# Properties predicted by machine learning for materials that may not exist (not simulated directly)

With ML-r2SCAN with HSE06 band edges, we obtain for an O vacancy in BiCuMo2O8 (space group #2) (remark: further charges may be stable) a transition level above valence band (+1/0) of 1.32 eV.
With ML-r2SCAN with HSE06 band edges, we obtain for the interface between PtCoO2 and InP(001) (remark: this method failed a lab check) an electron barrier of 0.26 eV.
With ML-r2SCAN+rVV10, we obtain for amorphous Ta46Fe29Zr25 oxide (remark: a learned potential made the glass) a density of 6.72 g/cm³.
With ML-r²SCAN, we obtain for Al and Ca on each other's sites in CaAl2S4 (space group Fd-3m) (charge: 0) an energy to exchange two nearby atoms of 0.84 eV.
With ML-r²SCAN, we obtain for Ni and V on each other's sites in V2NiC (space group P63/mmc) (charge: 0) an energy to exchange two nearby atoms of 1.85 eV.
Calculations on BaSc2CoGe (space group P4/nmm) with ML-r²SCAN yield an energy of formation of -0.44 eV per atom.
Calculations on KBa4B10O18ClF2 (space group #14) with ML-r²SCAN yield an electronic permittivity by r2SCAN of 2.71.
Calculations on P incorporated on the S sublattice in silicon(IV) sulfide (space group #72) with ML-DD-RSH-CAM (remark: further charges may be stable) yield a transition level above valence band (+1/0) of 1.07 eV.
With ML-r²SCAN, we obtain for the crystalline W3Pt–a-HfSiO4 interface (remark: a learned potential made the glass; this method failed a lab check) an effective work function of 4.59 eV.
With ML-r²SCAN, we obtain for NaLa3Mn2Pt4 (space group P-31m) a plasma frequency of 2.28 eV.
With ML-r2SCAN+rVV10, we obtain for Pb(001) in contact with scheelite-type LiYF4(112) (remark: this method failed a lab check) a work of separation of 0.24 J/m².
Calculations on Li9BO7 (space group #5) with ML-r²SCAN (remark: without LO-TO splitting) yield a top optical phonon of 1152 cm⁻¹.
With an ML model of a dielectric-dependent hybrid + spin-orbit coupling, we obtain for the β-Ga2O3/β-(AlxGa1−x)2O3 (x = 0.75) interface (substrate: β-AlIn0.25Ga0.75O3(001)) (remark: this method failed a lab check) a hole barrier from the first layer into the second of 0.27 eV.
Calculations on the (1 1 0) surface plane of ordered GeSe1.5S0.5 (space group #3) with ML-r²SCAN yield an ionization potential of 5.99 eV.
With ML-r²SCAN, we obtain for the Cu3Fe–a-Al2O3 interface (remark: a learned potential made the glass; this method failed a lab check) an effective work function of 4.15 eV.
With ML-r2SCAN+rVV10, we obtain for Amm2 BaTiO3(100) on Pmc21 ScAlN2(010) [wurtzite (10-10)] (remark: this method failed a lab check) a work of separation of 2.26 J/m².
Calculations on Sb vacancy (V_{Sb}) diffusion in ordered In0.125Al0.875Sb (space group #216) (ion charge: -3, path: the easiest) with ML-r2SCAN+rVV10 on a learned potential's paths yield a migration barrier of 2.04 eV.
With ML-r²SCAN, we obtain for CrFeNi4 (space group #216) an energy of formation of 0.03 eV per atom.
With ML-r²SCAN, we obtain for the (1 1 0) surface plane of Sc6MnZn12Ir3Pt22 (space group #121) a surface energy of 1.81 J/m².
Calculations on Sc2O3-SiO2-Ta2O5-TiO2 glass (29 mol% Sc2O3, 15.9 mol% Ta2O5 and 10.1 mol% TiO2, balance SiO2) with an ML model of a learned potential yield a density of 4.25 g/cm³.
Calculations on the (1 0 0) surface plane of Rb2Po5 (space group #12) with ML-r2SCAN+rVV10 yield a work function of 4.04 eV.
Calculations on Ca4Pd2Au5 (space group #10) with ML-r²SCAN yield an energy of formation of -0.73 eV per atom.
Calculations on YbAuAl2 (space group P-421m) with ML-r²SCAN yield a shear modulus of 44.8 GPa.
Calculations on BaSrZn2O2Te2 (space group #156) with ML-r²SCAN yield a hole mass of 0.72 m_e.